## cobalt(0001) contact to 1L-α-In₂Se₃ (tetrahedral indium down)
ML-r2SCAN+rVV10 results
unrelaxed work of separation: 2.00 J/m²

## ScRh3Ge2 (space group P6/mmm)
ML-r2SCAN meta-GGA results
plasma frequency: 5.01 eV

## AgSb(SO4)2 (space group R-3)
ML-PBE0 results
static permittivity: 27.3

## MoY electrode on a-HfO₂
ML-r2SCAN meta-GGA results
remark: a learned potential made the glass
unrelaxed work of separation: 3.38 J/m²

## Pt₃Ga electrode on a-Al₂O₃, with 2 O/nm² at the interface
ML-r2SCAN meta-GGA results
remark: a learned potential made the glass; this method failed a lab check
effective work function: 5.51 eV

## Sc₄Ti₃O₁₂ (space group P1)
ML-HSE06 hybrid DFT results
electronic permittivity: 4.78

## cubic lithium oxide (111) covered by hexagonal Ta₃AlC₂(0001)
ML-r2SCAN+rVV10 with HSE06 band edges results
remark: this method failed a lab check
electron barrier: 4.14 eV

## amorphous Ga25Ge11Te64
ML-HSE06 hybrid DFT results
remark: a learned potential made the glass
predicted gap without tail states: 1.44 eV

## Sc₄SeS₅ (space group C2/m), point defect Hᵢ
ML-HSE06 hybrid DFT results
remark: further charges may be stable
transition level above valence band (+1/0): 0.94 eV

## amorphous silicon boron titanium oxide (Si₀.₄₁B₀.₃₉Ti₀.₂O₁.₈₀₅)
ML-r2SCAN+rVV10 results
remark: a learned potential made the glass
Young's modulus: 47.6 GPa

## Ba₆In₂Co₃Ni₃Pt₂ (space group C2), (1 0 0) surface plane
ML-r2SCAN meta-GGA results
surface energy: 0.43 J/m2

## amorphous Al38La31Sc16Si15 oxide
ML-HSE06 hybrid DFT results
remark: a learned potential made the glass
predicted gap with tail states: 5.45 eV